Surrogate-model predictions

We ran estimated HSE06 hybrid DFT on the As-Be pair (As(O)–Beᵢ) in theta-Al₂O₃ (space group #12) and found that its binding energy of the complex (isolated defects minus complex) for As(O)⁺² + Beᵢ⁺² → (As(O)–Beᵢ)⁺⁴ is -1.37 eV.
When the vacancy-Cr pair (V(Hf)–Crᵢ) in baddeleyite-type HfO₂ is calculated with ML-predicted HSE06 hybrid DFT, the binding energy of the complex (isolated defects minus complex) for V(Hf)⁻⁴ + Crᵢ⁺² → (V(Hf)–Crᵢ)⁻² is 4.64 eV.
When the In-Zr pair (In(Ga)–Zr(Ga)) in wurtzite GaN (space group #186) is calculated with ML-HSE06 hybrid DFT, the binding energy of the complex (isolated defects minus complex) for In(Ga)⁰ + Zr(Ga)⁺¹ → (In(Ga)–Zr(Ga))⁺¹ is 0.02 eV.